Surrogate-model predictions

| Crystal | Space group | System | Method | Result |
|---|---|---|---|---|
| monoclinic ZrO2 | P21/c | Sb on Zr's site next to Zn on Zr's site | surrogate DFT-HSE06 | pairing energy (positive if bound) for Sb_Zr[+] + Zn_Zr[2-] → (Sb_Zr–Zn_Zr)[-] 0.62 eV |
| 2H-tungsten diselenide | - | F–P defect pair (F_Se–P_Se) | ML-estimated DFT-HSE06 | pairing energy (positive if bound) for F_Se[0] + P_Se[-] → (F_Se–P_Se)[-] 0.18 eV |
| silicon | - | Cr–Na defect pair (Crᵢ–Naᵢ) | surrogate DFT-HSE06 | pairing energy (positive if bound) for Crᵢ[0] + Naᵢ[+] → (Crᵢ–Naᵢ)[+] 0.3 eV |
| zinc-blende InP | F-43m | As on In's site next to interstitial Mn | ML-DFT-HSE06 | pairing energy (positive if bound) for neutral pair from neutral constituents 0.74 eV |
| sapphire (alumina) | - | Nb–Zr defect pair (Nb_Al–Zr_Al) | estimated DFT-HSE06 | pairing energy (positive if bound) for Nb_Al[0] + Zr_Al[0] → (Nb_Al–Zr_Al)[0] 1.24 eV |
| IGZO | P2/m, No. 10 | Cr–Na defect pair (Crᵢ–Naᵢ), chemically ordered alloy | ML-predicted DFT-HSE06 | pairing energy (positive if bound) for Crᵢ[0] + Naᵢ[+] → (Crᵢ–Naᵢ)[+] 0.26 eV |
| m-hafnium oxide | - | Mo–Li defect pair (Mo_Hf–Liᵢ) | ML-estimated DFT-HSE06 | pairing energy (positive if bound) for Mo_Hf[0] + Liᵢ[+] → (Mo_Hf–Liᵢ)[+] 0.13 eV |
| tungstenite (tungsten disulfide) | P6₃/mmc, No. 194 | Zr–Zr defect pair (Zr_W–Zr_W) | estimated DFT-HSE06 | pairing energy (positive if bound) for Fermi energy at the valence band edge 0.16 eV |
| alpha-quartz germanium dioxide | P3₁21, No. 152 | La–Zr defect pair (La_Ge–Zr_Ge) | ML-estimated DFT-HSE06 | pairing energy (positive if bound) for La_Ge[-] + Zr_Ge[0] → (La_Ge–Zr_Ge)[-] 0.11 eV |
| β-Ga2O3 | C2/m | Zr on Ga's site next to interstitial Co | ML-estimated DFT-HSE06 | pairing energy (positive if bound) for Zr_Ga[+] + Coᵢ[+] → (Zr_Ga–Coᵢ)[2+] -0.46 eV |
| ordered Hf₀.₅Zr₀.₅O₂ | Pc, No. 7 | B–N defect pair (B_Hf–N_O), chemically ordered alloy | ML-predicted DFT-HSE06 | pairing energy (positive if bound) for Fermi energy at mid-gap 0.21 eV |
| rhombohedral LaAlO3 | R-3c | Si on La's site next to Ti on La's site | ML-predicted DFT-HSE06 | pairing energy (positive if bound) for Si_La[-] + Ti_La[-] → (Si_La–Ti_La)[2-] 0.51 eV |
| germanium | - | Si–Ge defect pair (Si_Ge–Geᵢ) | ML-DFT-HSE06 | pairing energy (positive if bound) for Fermi energy at the conduction band edge 0.41 eV |
| fluorite calcium fluoride | - | As–Mg defect pair (As_Ca–Mg_Ca) | ML-predicted DFT-HSE06 | pairing energy (positive if bound) for As_Ca[2+] + Mg_Ca[0] → (As_Ca–Mg_Ca)[2+] 0.37 eV |
| alpha-quartz SiO2 | P3221 | B on Si's site next to Be on Si's site | estimated DFT-HSE06 | pairing energy (positive if bound) for neutral pair from neutral constituents 1.76 eV |
| aluminum arsenide | - | Zr–Co defect pair (Zr_Al–Coᵢ) | surrogate DFT-HSE06 | pairing energy (positive if bound) for Zr_Al[+] + Coᵢ[+] → (Zr_Al–Coᵢ)[2+] -0.2 eV |
| zinc-blende GaAs | F-43m | interstitial Co next to interstitial Li | ML-DFT-HSE06 | pairing energy (positive if bound) for Fermi energy at the valence band edge -0.23 eV |
| h-BN | P63/mmc | N on B's site next to Ti on B's site | ML-DFT-HSE06 | pairing energy (positive if bound) for N_B[0] + Ti_B[-] → (N_B–Ti_B)[-] 1.85 eV |
| wurtzite AlN | P63mc | As on N's site next to As on N's site | ML-estimated DFT-HSE06 | pairing energy (positive if bound) for As_N[0] + As_N[+] → (As_N–As_N)[+] 0.76 eV |
| 4H-silicon carbide | - | vanadium replacing Si next to vanadium replacing Si | surrogate DFT-HSE06 | pairing energy (positive if bound) for Fermi energy at the valence band edge -0.3 eV |
| molybdenite (molybdenum disulfide) | P6₃/mmc, No. 194 | Lu–P defect pair (Lu_Mo–P_S) | ML-predicted DFT-HSE06 | pairing energy (positive if bound) for Lu_Mo[-] + P_S[-] + 2 h⁺ → (Lu_Mo–P_S)[0] 0.23 eV |
| zinc oxide | - | In–Li defect pair (In_Zn–Liᵢ) | ML-DFT-HSE06 | pairing energy (positive if bound) for In_Zn[+] + Liᵢ[+] → (In_Zn–Liᵢ)[2+] -0.49 eV |
| wurtzite GaN | P63mc | F on N's site next to interstitial Cu | ML-DFT-HSE06 | pairing energy (positive if bound) for Fermi energy at mid-gap -0.84 eV |
| cubic yttrium oxide | - | Nb–S defect pair (Nb_Y–S_O) | surrogate DFT-HSE06 | pairing energy (positive if bound) for Nb_Y[0] + S_O[-] + e⁻ → (Nb_Y–S_O)[2-] 0.89 eV |
| hafnon (hafnium silicate) | - | Mg–Ti defect pair (Mg_Si–Ti_Hf) | ML-predicted DFT-HSE06 | pairing energy (positive if bound) for Fermi energy at the conduction band edge -1.38 eV |
| cubic Sc2O3 | Ia-3 | Cu on Sc's site next to interstitial Fe | ML-estimated DFT-HSE06 | pairing energy (positive if bound) for Cu_Sc[2-] + Feᵢ[0] → (Cu_Sc–Feᵢ)[2-] 0.83 eV |
| beta-silicon nitride | P6₃/m, No. 176 | C–Fe defect pair (C_N–Feᵢ) | surrogate DFT-HSE06 | pairing energy (positive if bound) for C_N[+] + Feᵢ[+] → (C_N–Feᵢ)[2+] 1.13 eV |
| bixbyite indium oxide | Ia3̄, No. 206 | Al–Na defect pair (Al_In–Naᵢ) | ML-estimated DFT-HSE06 | pairing energy (positive if bound) for Fermi level at the host's own trapped hole's level -0.08 eV |
| diamond (carbon) | - | Ge–Ti defect pair (Ge_C–Ti_C) | ML-estimated DFT-HSE06 | pairing energy (positive if bound) for Ge_C[0] + Ti_C[0] → (Ge_C–Ti_C)[0] -1.75 eV |
| gallium antimonide | - | Sn–H defect pair (Sn_Ga–Hᵢ) | surrogate DFT-HSE06 | pairing energy (positive if bound) for Fermi energy at the valence band edge -0.23 eV |
| magnesium oxide | - | F–N defect pair (F_O–Nᵢ) | ML-predicted DFT-HSE06 | pairing energy (positive if bound) for F_O[+] + Nᵢ[-] → (F_O–Nᵢ)[0] 1.06 eV |